ML-r²SCAN+rVV10 gives Cu4MnS4 (I-42m) a bulk modulus B0 of 86 GPa. ML-DFT-r2SCAN predicts that La8MgAg2 intermetallic (C2/m) has a bulk modulus B0 of 32 GPa.